Every entry in this file is a machine-learned estimate of what the listed functional would return, not a calculated or measured result. Some random noise has been added.

Result for Ag(111) on Ru-terminated caesium chloride-structured RuSi(111) with 3.4e14 atoms/cm² of nitrogen where the two meet (remark: this method has passed no lab check, and failed one on pairs that react), surrogate r2SCAN+rVV10 level, work of separation (relaxed separated slabs minus the joined interface, per unit area, with the impurity on its preferred side): 1.95 J/m².
In surrogate r2SCAN+rVV10, the work of separation associated with a film of Pd(111) on BaO-terminated cubic perovskite-structured BaSnO₃(001) with sulfur impurities at 2.9e14 cm⁻² at the interface (remark: this method failed a lab check: a work of adhesion's change between two substrates) is 0.8 J/m².
Surrogate r2SCAN work of separation (relaxed separated slabs minus the joined interface, per unit area, with the impurity on its preferred side) for Rh(111) in contact with β-NaFeO2-structured LiGaO₂(010) across an interface containing 2.5 atoms/nm² of fluorine (remark: not checked against measurements): about 1.2 J/m².
Based on surrogate r2SCAN, the relaxed separation energy per unit area for the Cr(110)/SiO₂(101) (α-cristobalite type) stack with 4.9e14 nitrogen atoms per square centimetre between the layers (remark: not checked against measurements) is estimated at 0.0 J/m².
Going by surrogate r2SCAN, the relaxed work of separation (cost per unit area of detaching the film, with the impurity on the more favourable face) for W(110) in contact with rock salt-structured TiC(001) across an interface containing hydrogen at 0.25 monolayer coverage (remark: not checked against measurements) should be 3.0 J/m².
With surrogate r2SCAN, the film-substrate work of separation (including relaxation, with the impurity remaining on the surface where it is more stable) for Re(0001) bonded to CrB-structured VB(111) with chlorine impurities at 2.9e14 cm⁻² in between (remark: not checked against measurements) is 1.9 J/m².
For the relaxed separation work (lower of the values for leaving the impurity on the film or on the substrate) of Tl(0001) on ZrO₂(1̄11) (baddeleyite type) with an amount of boron equivalent to 1.42 ML where the two meet (remark: this method failed a lab check: a work of adhesion's change between two substrates), surrogate r2SCAN+rVV10 yields about 1.0 J/m².
For an overlayer of Cu(001) on rutile-structured SnO₂(110) with 10.5 atoms of carbon per square nanometre at the buried interface (remark: not checked against measurements), surrogate r2SCAN gives the work of separation (relaxed, with the impurity staying on whichever surface gives the lower energy) as about 0.0 J/m².
The surrogate r2SCAN+rVV10 data give the relaxed interfacial work of separation for Al(111) in contact with Nb-terminated aluminium diboride-structured NbB₂(0001) across an interface containing 6.9e14 atoms/cm² of oxygen (remark: this method has passed no lab check, and failed one on pairs that react) as about 1.9 J/m².
Result for the interface between Pt(111) and HfO₂(101) (tetragonal zirconia type) containing hydrogen at an areal density of 11.1 nm^-2 (remark: this method failed a lab check: a work of adhesion's change between two substrates), surrogate r2SCAN+rVV10 level, work of separation: 0.38 J/m².
The relaxed adhesion energy (work per area to split the interface, minimized over which surface keeps the impurity) that surrogate r2SCAN assigns to Na(110)/TaN(001) (rock salt type) with 13.0 atoms/nm² of sulfur between film and substrate (remark: not checked against measurements) is about 0.6 J/m².
In the surrogate r2SCAN+rVV10 description of Mo(110) in contact with FeSi-structured CoSi(110) across an interface containing a sheet density of 9.8e14 carbon atoms per cm² (remark: this method has passed no lab check, and failed one on pairs that react), the relaxed work of adhesion is 2.7 J/m².
Applied to Zr(0001) on Ti-terminated aluminium diboride-structured TiB₂(0001) with 11.7 atoms/nm² of nitrogen where the two meet (remark: this method has passed no lab check, and failed one on pairs that react), surrogate r2SCAN+rVV10 gives the relaxed film-substrate work of separation as about 4.2 J/m².
Surrogate r2SCAN | the interface between Zn(0001) and C-terminated tungsten carbide-structured WC(0001) containing 7.8 atoms of carbon per square nanometre (remark: not checked against measurements) | relaxed work of separation (cost per unit area of detaching the film, with the impurity on the more favourable face) | 0.6 J/m²
Within the surrogate r2SCAN approximation, the relaxed work of adhesion for an interface holding 7.6e14 sulfur atoms per square centimetre between NiAl(110) and rock salt-structured TiC(110) (remark: not checked against measurements) takes the value about 0.7 J/m².
For an interface holding sulfur at 0.30 monolayer coverage between Sn(100) and scheelite-structured HfGeO₄(001) (remark: this method failed a lab check: a work of adhesion's change between two substrates), we find the surrogate r2SCAN+rVV10 interfacial work of separation (both surfaces relaxed, impurity retained by the one that binds it more strongly) to be 0.3 J/m².
